# Surrogate-model predictions for real and hypothetical materials

With ML-r2SCAN, we obtain for a dilute Si solute in fcc Ag a heat of solution with respect to the pure elemental solute of 0.88 eV. With ML-r2SCAN+rVV10 with HSE06 band edges, we obtain for the Mg (0001)/monolayer Bi2Te3 junction (remark: this method failed a lab check) an electron Schottky barrier of -0.89 eV. Calculations on Fe on Mg's site in MgCN2 (R-3m) with ML-r2SCAN with HSE06 band edges (remark: further charges may be stable) yield an acceptor level (1−/0) above E_v of 4.15 eV. With ML-r2SCAN, we obtain for hexagonal sodium barium bismuth phosphide (Na3Ba3Bi2P) (P-62m) a clamped-ion permittivity ε_∞ computed with the r2SCAN functional of 8.9.